These notes report only estimates from a machine-learned model of what the named methods would give, not calculations or measurements. Some random noise has been added.

Note that the surrogate r2SCAN work of adhesion (energy per area to part the interface into relaxed surfaces, leaving the impurity where the energy is lower) for Ga(010) deposited over F at a coverage of 1 ML on SiC(11-20) (4H structure) (remark: not checked against measurements) is 1.84 J/m2.
The interfacial work of separation (both surfaces relaxed, impurity retained by the one that binds it more strongly) for the Bi(0001)/Mo-ended SrMoO3(001) (cubic perovskite structure) interface after the addition of B at 1.50 monolayer coverage (remark: not checked against measurements), according to surrogate r2SCAN, is 0.85 J/m².
If you need the relaxed separation work for Cu(001) bonded to Al-ended 211 MAX-type V2AlC(0001) with 0.44 ML of F in between (remark: not checked against measurements), surrogate r2SCAN gives 0.7 J/m².
This section concerns corundum-type Al2O3(0001) coated with Rh(111), with H at a dose of 1.2e15 cm^-2 at the boundary (remark: not checked against measurements), whose impurity-modified work of separation in surrogate r2SCAN is 0.7 J/m².
For Cu(111) on M′-fergusonite-type YTaO4(010) with an amount of Mg equivalent to 0.50 ML between them (remark: this method failed a lab check: a work of adhesion's change between two substrates), the film-substrate work of separation (including relaxation, with the impurity remaining on the surface where it is more stable) at the surrogate r2SCAN+rVV10 level of theory is 0.9 J/m².
Within surrogate r2SCAN, the work of separation (relaxed, with the impurity staying on whichever surface gives the lower energy) for the interface between Ba(110) and β-NaFeO2-type MgSiN2(100) containing a sheet density of 3.1e14 N atoms per cm² (remark: not checked against measurements) comes to 1.70 J/m2.
Entry for the Cu(111)/trigonal boria-type B2O3(01-11) boundary decorated with a sheet density of 1.3e15 O atoms per cm² (remark: not checked against measurements): surrogate r2SCAN separation energy per unit area (after relaxation, impurity kept on the side that minimizes the energy) = 0.0 J/m2.
Method: surrogate r2SCAN+rVV10; property: relaxed adhesion energy (work per area to split the interface, minimized over which surface keeps the impurity); structure: Ti-ended Ti2AlN(0001) (211 MAX structure) covered first with an amount of H equivalent to 0.78 ML and then with Ir(111) (remark: this method has passed no lab check, and failed one on pairs that react); value: 2.7 J/m².
As for Ni(111) bonded to ZrN(110) (rock salt structure) with 1.4e15 atoms/cm² of S in between (remark: this method has passed no lab check, and failed one on pairs that react), the separation energy per unit area (after relaxation, impurity kept on the side that minimizes the energy) with surrogate r2SCAN+rVV10 comes out at 2.3 J/m².
With surrogate r2SCAN, the work of adhesion (energy per area to part the interface into relaxed surfaces, leaving the impurity where the energy is lower) for Cu3Au(111)/fluorite-type CaF2(111) with S at a coverage of 2/3 ML between film and substrate (remark: not checked against measurements) is about 0.0 J/m2.
Checked the surrogate r2SCAN relaxed film-substrate work of separation for Pt(001) on LiNbO3(11-20) (lithium niobate structure) with 0.45 ML of Zr trapped beneath the film (remark: not checked against measurements) and got 1.5 J/m2.
